Estimates only: a machine-learned model predicted what each named method would give, and no value below is a calculation or measurement. Some random noise has been added.

Q: What is the ML-predicted r²SCAN+rVV10 relaxed adhesion energy (work per area to split the interface, minimized over which surface keeps the impurity) for the NiAl(110)/ZrC(001) interface with 8.3 atoms of O per square nanometre (remark: this method has passed no lab check, and failed one on pairs that react)? A: 1.0 J m⁻².
The ML-predicted DFT-r2SCAN value of the bulk-to-interface transfer energy (dopant energy at the best interface site minus that in the semiconductor) for interstitial Pd where HfSi meets Ge(110) (remark: an idealized interface) is -2.0 eV.
If you need the interfacial work of separation for Ru(0001) deposited over 2.5 H atoms per square nanometre on MoO<sub>2</sub>(010) (remark: not checked against measurements), ML-predicted DFT-r2SCAN gives 1.1 J m⁻².
Question: For the (Re_{In}–Be_{In}) defect complex in CuAu-type In0.5Ga0.5As (ordered alloy), what is the binding energy (positive if they attract) (between neutral defects) in ML-predicted DFT-HSE06? Answer: -0.1 eV.
At the ML-predicted DFT-HSE06 level, the binding energy of the complex for neutral defects (positive if bound) for the barium-nickel pair (Ba_Si–Ni_Si) in diamond cubic Si (Fd-3m) is 1.8 eV.
Method: ML-predicted DFT-HSE06; property: binding energy Eb (energy released on pairing) for neutral defects; structure: In on B's site next to interstitial Na in cubic BAs (F-43m); value: 1.00 eV.
For Bi(0001) on Mo-terminated MoB<sub>2</sub>(0001) with Zr at 1.29 monolayer coverage where the two meet (remark: this method has passed no lab check, and failed one on pairs that react), we find the ML-predicted r²SCAN+rVV10 relaxed separation energy per unit area to be 2.8 J m⁻².
With exchange and correlation described by ML-predicted DFT-HSE06, the interstitial detachment energy (cost of moving the added interstitial far from the cluster, all species neutral) for a single MgV defect in diamond-cubic Ge (Fd-3m) with one Mo atom in an interstitial position attached is about 2.64 eV.
[ML-predicted DFT-HSE06] The binding energy (positive if they attract) (between neutral defects) for a Cl–Nb defect pair (Cl_N–Nb_B) in BN (boron nitride) (F-43m) is -0.2 eV.
